| Formula | Symmetry | Method | Onset of direct absorption at 10 per μm [eV] |
|---|---|---|---|
| SrSe₃O₉ | #31 | ML-r2SCAN shifted to the HSE06 gap | 5.13 |